Machine-learning estimates for materials that may not exist

ML-r²SCAN run on rhombohedral VNb2N2 (space group R3m, rhombohedral), (01-18) surface plane finished: surface energy γ = 2.07 J m-2
ML-r²SCAN run on KCo2Sb2 (space group I4/mmm), (103) surface finished: surface energy γ = 0.45 J m-2
ML-r²SCAN run on Hf2GeTe2 (space group P63/mmc), (10-10) surface finished: surface energy γ = 0.53 J m-2
ML-r²SCAN run on ZrW7 (space group P4/mmm), (111) surface finished: surface energy γ = 3.46 J m-2